# ML estimates for possibly hypothetical materials

| compound | functional | electron barrier [eV] |
|---|---|---|
| interface between Nb (110) and HfGeO4 (112) | ML-r2SCAN+rVV10 with HSE06 band edges | 2.15 |
| Ni(001) on LaPO4(010) (monazite structure) | ML-r2SCAN+rVV10 with HSE06 band edges | 3.55 |
| Ni(111) on C(111) (diamond structure) | ML-r2SCAN+rVV10 with HSE06 band edges | 3.97 |
| Be(0001) on YF3(001) (β-YF3 structure) | ML-r2SCAN+rVV10 with HSE06 band edges | 4.17 |
| Zn(0001) on Na2O(110) (antifluorite structure) | ML-r2SCAN+rVV10 with HSE06 band edges | 0.65 |
| interface between Tl (0001) and WO3 (001) | ML-r2SCAN+rVV10 with HSE06 band edges | 0.28 |
| interface between AgMg (110) and α-cristobalite-structured SiO2 (101) | ML-r2SCAN+rVV10 with HSE06 band edges | 2.91 |
| interface between Pb (001) and anatase-structured TiO2 (001) | ML-r2SCAN+rVV10 with HSE06 band edges | 0.08 |